ML estimates for real and hypothetical materials (not simulated directly):

Calculations on GaSbSiSe5 [P-1] with ML-r2SCAN+rVV10 yield an estimated energy band gap of 1.56 eV.
With ML-DD-RSH-CAM, we obtain for the O vacancy in YW2SbO9 [C2/c] (remark: further charges may be stable) an ε(0/+) − E_v of 4.22 eV.
With ML-r2SCAN meta-GGA, we obtain for MnSb2Se4 [C2/m] an isotopically pure average lattice thermal conductivity at 300 K (r2SCAN, BTE) of 1.21 W/m·K.
Calculations on the a-SiO2–CoCa interface with ML-r2SCAN meta-GGA (remark: a learned potential made the glass; this method failed a lab check) yield a Φ_m,eff of 2.95 eV.
With ML-r2SCAN with HSE06 band edges, we obtain for H at an interstitial site in barium fluoride (BaF2) [Fm-3m] (remark: further charges may be stable) an ε(0/+) − E_v of 5.65 eV.
Calculations on Sr2AcFe3C6O18 [C2/c] (temperature: 300 K) with ML-r2SCAN+U yield a κ_L (isotopically pure) of 1.64 W/m·K.
With ML-r2SCAN meta-GGA, we obtain for La2IrNiIn4 [Amm2] an unscreened plasma frequency of 3.29 eV.
With ML-r2SCAN meta-GGA, we obtain for amorphous As87Y13 oxynitride with 7% N (remark: a learned potential made the glass) a formation energy E_f of -1.96 eV atom⁻¹.
With ML-r2SCAN meta-GGA, we obtain for ScNbCo2Sb2 [Pmn21] an optical permittivity ε_opt of 18.6.
Calculations on amorphous Si38H56Co6 at 1.725 g/cm³ with ML-r2SCAN+rVV10 (remark: a learned potential made the glass) yield a Young's modulus E of 40.9 GPa.
With ML-r2SCAN meta-GGA, we obtain for a dilute Ru impurity in face-centered cubic platinum a solution enthalpy referenced to the pure solute element of -0.08 eV.
Calculations on AgAsF4 [C2/c] with ML-r2SCAN+rVV10 yield a m_h* of 4.1 mₑ.
With ML-r2SCAN on a learned potential's paths, we obtain for Au migration by the interstitial mechanism in LaPtAu [P63/mmc] (path: the easiest) a migration barrier E_m of 0.37 eV.
With ML-r2SCAN+rVV10, we obtain for amorphous tantalum germanium aluminum oxide (Ge/(Ta+Ge+Al) = 0.43, Al/(Ta+Ge+Al) = 0.11) (remark: a learned potential made the glass) a ΔE_f of -2.50 eV atom⁻¹.
With ML-r2SCAN meta-GGA, we obtain for Sc6Ni7Al16 [Fm-3m] an estimated energy band gap of 0.00 eV.
Calculations on a two-layer Nb2CuS4 slab with ML-r2SCAN+rVV10 (remark: this method failed a lab check) yield a reversible work of separation per unit interface area of 0.404 J m⁻².